Machine-learning estimates, not calculations

Q: What does ML-predicted HSE06 give for C replacing a P atom beside Ag on the In site in zinc-blende InP (remark: shallow levels aren't counted)?
A: The -2/-3 level, VBM-referenced is 1.18 eV.

Task: estimate the ML-estimated HSE06 result for the V_O-Li_i pair in HfZrO4 [Pc] (an ordered alloy) (remark: shallow levels aren't counted).
Answer: transition level above valence band (+1/0) 4.74 eV

Q: What does surrogate HSE06 give for the F_O-C_i pair in bixbyite In2O3 [Ia-3] (remark: shallow levels aren't counted)?
A: The transition level above valence band (+3/+1) is 1.98 eV.

Q: What does estimated HSE06 give for the first-neighbour pair formed by the V_Si defect and the Al_Si substitutional defect in diamond cubic Si?
A: The binding energy (Fermi level at the valence band's top) is 1.73 eV.

Q: What does surrogate HSE06 give for the first-neighbour pair formed by one C atom in place of a host Si atom and one N atom in an interstitial position in alpha-quartz SiO2 [P3221]?
A: The pair binding energy (C_Si(0) + N_i(0) → C_Si–N_i(0)) is 1.27 eV.

Q: What does ML-HSE06 give for the first-neighbour pair formed by Cu occupying one Hf site and W substituting for Hf in monoclinic HfO2 [P21/c]?
A: The binding energy of the -4 complex is -0.37 eV.

Task: estimate the ML-estimated HSE06 result for the nearest-neighbour configuration of Si substituting for Al and an extra Na atom between lattice sites in α-Al2O3.
Answer: binding energy (positive if they attract) (Fermi level at mid-gap) -0.34 eV

Q: What does ML-HSE06 give for Ta at a site normally held by Ga with the N monovacancy as its nearest neighbour in hexagonal GaN?
A: The binding energy (positive if they attract) (Ta_Ga(+1) + v_N(+1) → Ta_Ga–v_N(+2)) is 0.16 eV.

Q: What does ML-HSE06 give for Mo on the Ga sublattice with an interstitial O atom as its nearest neighbour in monoclinic Ga2O3?
A: The pair binding energy at total charge +2 is 0.27 eV.

Q: What does surrogate HSE06 give for P replacing a Zr atom beside a Ca_Zr substitution in monoclinic ZrO2 [P21/c]?
A: The binding energy (positive if they attract) (Ca_Zr(0) + P_Zr(+1) → Ca_Zr–P_Zr(+1)) is 1.09 eV.

Q: What does surrogate HSE06 give for P on C's site next to a vacancy of Si in 4H-SiC?
A: The defect-pair binding energy for P_C(+1) + v_Si(-4) → P_C–v_Si(-3) is 3.77 eV.

Q: What does ML-estimated r2SCAN give for I_C bound to a nearest-neighbour C vacancy with charge -1 in C (diamond-cubic)?
A: The migration enthalpy is 9.76 eV.